Provenance: each value below was estimated by a machine-learned model emulating the named method, and none was calculated or measured. Some random noise has been added.

For the interface between Ag(111) and CaMoO4(112) (scheelite structure) containing 13.1 atoms/nm² of B (remark: this method failed a lab check: a work of adhesion's change between two substrates), the relaxed work of separation expected from estimated r2SCAN+rVV10 is 1.0 J/m2.
What does estimated r2SCAN give for the relaxed work of separation of the Ni(111)/Pt-ended PtCoO2(0001) (delafossite structure) interface with P impurities at 8.3e14 cm⁻² (remark: not checked against measurements)? about 3.2 J/m².
Turning to Ru(0001) bonded to fluorite-type CaF2(111) with 4.5 Zr atoms per square nanometre in between (remark: this method failed a lab check: a work of adhesion's change between two substrates), the estimated r2SCAN+rVV10 separation energy per unit area (after relaxation, impurity kept on the side that minimizes the energy) amounts to about 0.7 J/m2.
For Pd(111) in contact with KTaO3(110) (cubic perovskite structure) across an interface containing 13.4 atoms of Mn per square nanometre (remark: this method failed a lab check: a work of adhesion's change between two substrates), the work of adhesion (energy per area to part the interface into relaxed surfaces, leaving the impurity where the energy is lower) expected from estimated r2SCAN+rVV10 is about 1.8 J/m2.
Estimated r2SCAN+rVV10 predicts the work of adhesion (energy per area to part the interface into relaxed surfaces, leaving the impurity where the energy is lower) for the Au(111)/lithium niobate-type LiTaO3(10-10) junction incorporating a sheet density of 9.2e14 Cl atoms per cm² (remark: this method failed a lab check: a work of adhesion's change between two substrates) to be about 0.8 J/m2.
